All results below come from a machine-learned surrogate that estimates what the named method would give; none is a calculation or measurement. Some random noise has been added.

Within estimated HSE06, the defect-pair binding energy for a pair of adjacent defects in 3C-SiC comprising an extra Co atom between lattice sites and a vacant Si site (remark: all defects neutral) comes to 7.4 eV.
Estimated defect binding energy (pair and separate parts all uncharged, positive means bound) for a defect pair in GaSb with one Cu atom in an interstitial position next to the Mn-on-Ga substitution (estimated HSE06): 1.07 eV.
Note on the nearest-neighbour pair of Pd substituting for Ce and the Ru-on-Ce substitution in fluorite CeO2 (remark: all defects neutral): defect-defect binding energy with estimated HSE06 is 0.02 eV.
If estimated HSE06 is used for the 1NN complex of Ba substituting for Y with the N interstitial in bixbyite Y2O3, the resulting pair binding strength (energy by which the neutral pair lies below its separate neutral constituents) is 0.94 eV.
For the neutral-pair binding energy of zinc-blende GaP with Zn at a site normally held by Ga sitting right next to S at an interstitial site, estimated HSE06 yields 0.5 eV.
For a defect pair in HfSiO4 with the W_Si substitutional defect next to the Mn interstitial, the binding energy (separated minus paired, all defects neutral) at the estimated HSE06 level of theory is 5.0 eV.
We consider one C atom in place of a host Hf atom and interstitial Zr in adjacent positions in the monoclinic HfO2 lattice, for which the estimated HSE06 binding energy (energy released when two neutral defects form a neutral pair) is 4.88 eV.
Here the pairing energy (isolated neutral defects minus neutral pair, positive if bound) for a pair of adjacent defects in polar orthorhombic HfO2 comprising one Li atom in place of a host Hf atom and the As-on-O substitution is given by estimated HSE06 as 5.2 eV.
The estimated HSE06 number for the binding energy (cost of moving the two defects far apart, all species neutral) of the 1NN complex of Mn at a site normally held by Mo with a vacant Mo site in bulk 2H-MoS2 is about 0.88 eV.
In the case of H substituting for O in the first coordination shell of interstitial S in HfSiO4 (I41/amd) (remark: all defects neutral), the pairwise binding energy from estimated HSE06 is 3.62 eV.
As for the nearest-neighbour configuration of a single C atom replacing Sn and the Cr interstitial in SnO2 (P42/mnm), the pair dissociation energy (energy needed to split the neutral pair into isolated neutral defects) with estimated HSE06 comes out at 3.7 eV.
If you need the defect binding energy (pair and separate parts all uncharged, positive means bound) for a pair of adjacent defects in In2O3 comprising one C atom in place of a host O atom and Mn at a site normally held by In, estimated HSE06 gives 1.7 eV.
Within the estimated HSE06 approximation, the pair stabilization energy (energy saved by combining two neutral defects into a neutral complex) for a defect pair in monolayer WSe2 with the S adatom next to one S atom in place of a host Se atom takes the value 0.32 eV.
Using estimated HSE06, we find that the neutral-pair binding energy (positive when the pair is more stable than its separate neutral parts) for a complex of a single Cl atom replacing N and Sn at a site normally held by B at nearest-neighbour separation in cubic BN is -0.7 eV.
Note that the estimated HSE06 binding energy (energy released when two neutral defects form a neutral pair) for the first-neighbour pair formed by a single Ge atom replacing Sc and one Ta atom in place of a host Sc atom in bixbyite Sc2O3 is 0.2 eV.
Applied to the Mo interstitial immediately neighbouring the Cl interstitial in GeO2 (P42/mnm), estimated HSE06 gives the pair binding energy (energy of the isolated neutral defects minus that of the neutral pair) as 3.4 eV.
